A machine-learned model estimated all of the following values to approximate the stated functional; they are not calculations or measurements. Some random noise has been added.

The trap binding energy (last interstitial only, all species neutral, positive if trapped) that surrogate HSE assigns to a single Zn interstitial bound to a vacancy decorated with one P on adjacent substitutional sites in diamond-cubic Ge (Fd-3m) is 4.51 eV.
Method: surrogate HSE; property: binding energy (positive if they attract) (between neutral defects); structure: the B–Sb complex (B$_{i}$–Sb$_{O}$) in quartz-type GeO$_2$; value: 3.1 eV.
Question: For the boron–bismuth complex (B_i–Bi_Zn) in zinc-blende ZnSe, what is the complex binding energy (neutral defects, positive = bound) in surrogate HSE? Answer: 1.9 eV.
With surrogate HSE, the association energy (energy released on pairing, with all species neutral) for the nearest-neighbour configuration of an extra H atom on the monolayer and a single Nb adatom in monolayer MoSe2 is about 1.61 eV.
Going by surrogate r²SCAN, the impurity-modified work of separation for RuAl(110) on MgAl2O4(001) (spinel structure) with F at a coverage of 0.45 ML trapped beneath the film (remark: not checked against measurements) should be 0.36 J/m².
If you need the binding energy (neutral defects, energy released on pairing) for substitutional Bi on the N site neighboring substitutional Ag on the B site in h-boron nitride (No. 194), surrogate HSE gives 5.19 eV.
The short answer is that the surrogate r2SCAN+rVV10 film-substrate work of separation (including relaxation, with the impurity remaining on the surface where it is more stable) for the interface between Rh(111) and LaPO4(010) (monazite structure) containing an amount of H equivalent to 0.60 ML (remark: this method failed a lab check: a work of adhesion's change between two substrates) is about 0.8 J/m².
The entry for an overlayer of Cu(001) on Pd2Si(11-21) (Fe2P structure) with O impurities at 2.8e14 cm⁻² at the buried interface (remark: this method has passed no lab check, and failed one on pairs that react) records the surrogate r2SCAN+rVV10 relaxed film-substrate work of separation as about 2.3 J/m².
Using surrogate HSE, we find that the interstitial detachment energy (cost of moving the added interstitial far from the cluster, all species neutral) for an interstitial Zr atom held at a complex of one vacancy and three In on adjoining lattice sites in α-germanium is about 1.59 eV.
Evaluating the film-substrate work of separation (including relaxation, with the impurity remaining on the surface where it is more stable) for the Li(110)/B-terminated TiB2(0001) (aluminium diboride structure) interface after the addition of Al at a dose of 7.6e14 cm^-2 (remark: this method has passed no lab check, and failed one on pairs that react) with surrogate r2SCAN+rVV10 gives 2.9 J/m².
We consider an extra Pd atom between lattice sites where Lu3Si5 meets Si(111) (remark: an idealized interface), for which the surrogate r²SCAN interface segregation energy (referenced to the dopant inside the semiconductor, negative if the best interface site attracts it) is -1.2 eV.
The entry for the Er5Si3/Si(111) heterointerface hosting Nb at an interstitial site (remark: an idealized interface) records the surrogate r²SCAN best-site segregation energy as -2.53 eV.
With surrogate HSE, the pairing energy (neutral pair from neutral constituents, isolated defects minus complex) for an Ag interstitial next to a C interstitial in theta-Al2O3 is about 3.1 eV.
Here the film-substrate work of separation (including relaxation, with the impurity remaining on the surface where it is more stable) for the TiN(001)/TiO2-terminated SrTiO3(001) (cubic perovskite structure) junction incorporating 4.0 N atoms per square nanometre (remark: not checked against measurements) is given by surrogate r²SCAN as about 0.9 J/m².
Surrogate r²SCAN predicts the segregation energy (negative when the best interface site is more stable than a site inside the semiconductor) for the Al interstitial at an interface site in the Pt (fcc)/Si(111) stack (remark: an idealized interface) to be -3.0 eV.
